Predictions of a model fitted to DFT (not first-principles results):

We ran ML-r2SCAN shifted to the HSE06 gap on Sr2Ti4O9F2 [C2/m] and found that its long-wavelength index of refraction is 2.05.